Machine-learning estimates, not calculations

Crystal & Functional & Remark & Work of separation [J/m²] \\
\hline
Pm-3m TmTl(110) on I4/m Nb5Te4(110) & ML-predicted r2SCAN+rVV10 & - & 1.27 \\
α-Pt$_2$Si(101)/orthorhombic Pt$_2$Ge$_3$(001) & ML-predicted r2SCAN+rVV10 & - & 2.17 \\
Fm-3m Ag(100) on Fm-3m Ir(100) & ML-predicted r2SCAN+rVV10 & - & 3.34 \\
Fd-3m Si(100) on Pm-3m RbCaF3(100) & ML-predicted r2SCAN+rVV10 & - & 0.58 \\
half-Heusler TaRuSb(110)/cubic CdS(110) & ML-predicted r2SCAN+rVV10 & - & 1.89 \\
monoclinic Ni$_5$Ge$_3$(100)/hexagonal La(0001) & ML-predicted r2SCAN+rVV10 & - & 3.16 \\
fcc Pt(100)/cubic SnF$_3$(100) & ML-predicted r2SCAN+rVV10 & this method failed a lab check: work of separation & 0.5 \\
rhombohedral NiS(11$\bar{2}$0)/rhombohedral SrCN$_2$(01$\bar{1}$2) & ML-predicted r2SCAN+rVV10 & this method failed a lab check: work of separation & 0.75 \\
AgMg(110) on Li2CO3(001) (zabuyelite structure) & ML-predicted r2SCAN+rVV10 & this method failed a lab check: a work of adhesion's change between two substrates & 0.43 \\
P4/mmm NbIr(110) on F-43m ScPdSb(100) & ML-predicted r2SCAN+rVV10 & this method failed a lab check: work of separation & 2.91 \\
rutile IrO$_2$(100)/hexagonal GaN(11$\bar{2}$0) & ML-predicted r2SCAN+rVV10 & this method failed a lab check: work of separation & 2.21 \\
Cr(110)/Mo-terminated A15-structured Mo$_3$Si(110) interface & ML-predicted r2SCAN+rVV10 & this method has passed no lab check, and failed one on pairs that react & 4.49 \\